Estimated by a model fitted to DFT

Compound & Method & Remark & W$_{sep}$ [J/m2] \\
\hline
C2/c Cu6Sn5(001) on Fm-3m RbF(100) & ML-estimated r2SCAN+rVV10 & this method failed a lab check: work of separation & 0.37 \\
P63/mmc Ti3AlC2(0001) on P-3m1 La2O2S(0001) & ML-estimated r2SCAN+rVV10 & this method failed a lab check: work of separation & 2.04 \\
TaNi$_{3}$ (001) [Pmmn] grown on LuIr$_{2}$ (100) [Fd-3m] & ML-estimated r2SCAN+rVV10 & - & 4.09 \\
Cr(110) on ReO3(110) (rhenium trioxide structure) & ML-estimated r2SCAN+rVV10 & this method has passed no lab check, and failed one on pairs that react & 2.44 \\
CuAl (11-2) [C2/m] grown on ThRh$_{3}$ (100) [Pm-3m] & ML-estimated r2SCAN+rVV10 & - & 5.23 \\
P6/mmm NbAu2(11-20) on Pnma LaGaO3(100) & ML-estimated r2SCAN+rVV10 & this method failed a lab check: work of separation & 1.5 \\
P-62m TaN(10-10) on F-43m LiAlGe(110) & ML-estimated r2SCAN+rVV10 & this method failed a lab check: work of separation & 2.29 \\
Nb (110) [Im-3m] grown on TeO$_{2}$ (101) [P4$_{1}$2$_{1}$2] & ML-estimated r2SCAN+rVV10 & this method failed a lab check: work of separation & 3.68 \\